O5SSn (C2/c) | ML-r2SCAN | hole effective mass: 5.0 m_0
Br5CsU (C2/c) | ML-r²SCAN+U | hole effective mass: 16.6 m_0
Na4SSe4W (P212121) | ML-r²SCAN+rVV10 | hole effective mass: 2.25 m_0
Cs3InSe3 (C2/m) | ML-r²SCAN+rVV10 | hole effective mass: 5.0 m_0
Ba3GdIrO6 (R-3c) | ML-r2SCAN | hole effective mass: 4.6 m_0
Br6HgTaTl (P312) | ML-r²SCAN+rVV10 | hole effective mass: 1.03 m_0
Ag2Po2O5 (Ima2) | ML-r²SCAN+rVV10 | hole effective mass: 2.19 m_0
GeHfO6Zn2 (P21) | ML-r2SCAN | hole effective mass: 3.7 m_0
LiNa3O4Os (C2/c) | ML-r2SCAN | hole effective mass: 18.1 m_0
Mg3TaON3 (C2/c) | ML-r2SCAN | hole effective mass: 0.82 m_0
Ag8F24MgZn7 (Pm-3m) | ML-r2SCAN | hole effective mass: 8.2 m_0
RaLu2Ti3O10 (Cmcm) | ML-r2SCAN | hole effective mass: 2.76 m_0
BaCd2S4Sr (P2/m) | ML-r²SCAN+rVV10 | hole effective mass: 0.93 m_0
HgK4S4 (P-1) | ML-r²SCAN+rVV10 | hole effective mass: 4.8 m_0
Fe5Sc3Se15Y2 (P21/m) | ML-r²SCAN+rVV10 | hole effective mass: 1.07 m_0
AgGeLaS2Se2 (P1) | ML-r²SCAN+rVV10 | hole effective mass: 0.65 m_0
BaLaLiO6W (R3) | ML-r2SCAN | hole effective mass: 3.8 m_0
CaCl3Tl (Pnma) | ML-r²SCAN+rVV10 | hole effective mass: 2.77 m_0
Cl3TlV (P63/mmc) | ML-r²SCAN+U+rVV10 | hole effective mass: 11.9 m_0
MnO3Sn (P6322) | ML-HSE06 with spin-orbit coupling where it matters, averaged at 300 K, over all directions | HSE06 mean hole effective mass mh*: 3.9 m_0
B3BrO9Sr5 (C2) | ML-r2SCAN | hole effective mass: 6.3 m_0
Ag2ZnO2 (P43212) | ML-r2SCAN | hole effective mass: 1.74 m_0
K3O7ScSi2 (P21/c) | ML-r2SCAN | hole effective mass: 5.0 m_0
Na5P3Te (P21/c) | ML-r2SCAN | hole effective mass: 1.42 m_0
BaI6K4 (Cmcm) | ML-r²SCAN+rVV10 | hole effective mass: 2.56 m_0
AlF6PbTl (Imma) | ML-r2SCAN | hole effective mass: 4.8 m_0
TlRh(SO4)2 (P-3m1) | ML-r2SCAN | hole effective mass: 4.2 m_0
YInNiPtO6 (P21/c) | ML-r²SCAN+U | hole effective mass: 2.39 m_0
H8O9SSrTe7 (P-1) | ML-r²SCAN+rVV10 | hole effective mass: 3.17 m_0
AuAlSe2 (I-42m) | ML-r²SCAN+rVV10 | hole effective mass: 0.72 m_0
O4VY (I41/a) | ML-HSE06 with spin-orbit coupling where it matters, averaged at 300 K, over all directions | HSE06 mean hole effective mass mh*: 2.92 m_0
ordered HfSe1.5S0.5 (P-6m2) | ML-r²SCAN+rVV10 | hole effective mass: 0.54 m_0